Calculated results with some random noise added

* HfO2 (Pca21), W_Hf substitution: approximate HSE06 (remark: some electrons of W_Hf(-4) may be the host's own) charge transition level (-3/-4) below the conduction band minimum 0.72 eV